Compound & Symmetry & Method & Refractive index n (λ = 589 nm) \\
\hline
Ba$_2$GaS$_5$Sc & P$\bar{6}$c2, No. 188 & ML-r²SCAN+rVV10 shifted to the HSE06 gap & 2.41 \\
Ce$_3$Cs$_4$O$_{12}$Tl & Pmm2, No. 25 & ML-r²SCAN shifted to the HSE06 gap & 2.15 \\
RbMn(SO4)2 & P21/c & ML-r²SCAN+U shifted to the HSE06 gap & 1.72 \\
La$_2$O$_5$PtSn & P4/mbm, No. 127 & ML-r²SCAN shifted to the HSE06 gap & 2.51 \\
PbPt$_3$S$_6$Tl$_2$ & P$\bar{3}$m1, No. 164 & ML-r²SCAN shifted to the HSE06 gap & 3.94 \\
AgCoRuF6 & P312 & ML-r²SCAN+U shifted to the HSE06 gap & 1.71 \\
I$_2$LaPuSe$_2$ & P4mm, No. 99 & ML-r²SCAN+rVV10 shifted to the HSE06 gap & 2.51 \\
N12H13BF2O4 & P-1 & ML-r²SCAN+rVV10 shifted to the HSE06 gap & 1.65 \\
AlLaSTe$_2$ & P4/nmm, No. 129 & ML-r²SCAN shifted to the HSE06 gap & 3.17 \\
C$_{20}$H$_{10}$O$_4$ & Pmm2, No. 25 & ML-r²SCAN shifted to the HSE06 gap & 2.10 \\
F$_{13}$Li$_3$Mn$_2$W & P3m1, No. 156 & ML-r²SCAN+U shifted to the HSE06 gap & 1.55 \\
C$_{28}$H$_{26}$Lu$_4$O$_4$ & P$\bar{1}$, No. 2 & ML-r²SCAN+rVV10 shifted to the HSE06 gap & 1.94 \\
yttrium gallium borate & C2/c, No. 15 & ML-r²SCAN shifted to the HSE06 gap & 1.78 \\
Br$_6$Fr$_2$GaNa & Fm$\bar{3}$m, No. 225 & ML-r²SCAN+rVV10 shifted to the HSE06 gap & 1.92 \\
FrLiPbF6 & P312 & ML-r²SCAN shifted to the HSE06 gap + spin-orbit coupling & 1.51 \\
Cs$_2$FOTl & Cmcm, No. 63 & ML-r²SCAN+rVV10 shifted to the HSE06 gap & 2.07 \\
K$_3$Se$_3$TaTe & R3m, No. 160 & ML-r²SCAN+rVV10 shifted to the HSE06 gap & 2.38 \\
Be3Ga3VSi2O14 & P321 & ML-r²SCAN shifted to the HSE06 gap & 1.81 \\
ordered Mg$_{0.2}$Cd$_{0.8}$S & I$\bar{4}$, No. 82 & ML-r²SCAN+rVV10 shifted to the HSE06 gap & 2.36 \\
Br$_2$IMnRb & P6$_3$/mmc, No. 194 & ML-r²SCAN+rVV10 shifted to the HSE06 gap & 1.93 \\
CrIO$_6$Sr & P312, No. 149 & ML-r²SCAN shifted to the HSE06 gap & 1.91 \\
Ni$_7$O$_{24}$P$_6$Pb$_4$ & Cm, No. 8 & ML-r²SCAN+U shifted to the HSE06 gap & 1.96 \\
Al$_3$C$_4$O$_{12}$Pr & C2/c, No. 15 & ML-r²SCAN shifted to the HSE06 gap & 1.77 \\
MgO$_4$PbTi & C222$_1$, No. 20 & ML-r²SCAN+U shifted to the HSE06 gap & 2.24 \\
Rb$_{2}$Mn$_{3}$Nb$_{2}$O$_{11}$C & P6$_{3}$/m & ML-r²SCAN+U shifted to the HSE06 gap & 1.93 \\
H$_8$N$_4$NaY & C2/c, No. 15 & ML-r²SCAN shifted to the HSE06 gap & 1.66 \\
F$_{14}$N$_2$NiO$_5$S$_2$Sb$_{14}$ & P$\bar{1}$, No. 2 & ML-r²SCAN+rVV10 shifted to the HSE06 gap & 2.40 \\
Ag$_2$CsS$_4$V & Ama2, No. 40 & ML-r²SCAN shifted to the HSE06 gap & 2.85 \\
Ca2TiWO6 & R3 & ML-r²SCAN+U shifted to the HSE06 gap & 2.06 \\
GdIn$_3$Li$_2$Te$_4$ & R$\bar{3}$m, No. 166 & ML-r²SCAN+rVV10 shifted to the HSE06 gap & 3.99 \\
Al$_3$Co$_4$IrO$_{13}$ & P$\bar{1}$, No. 2 & ML-r²SCAN shifted to the HSE06 gap & 2.59 \\
CsCuNiSe$_4$V & P2$_1$/c, No. 14 & ML-r²SCAN shifted to the HSE06 gap & 2.96 \\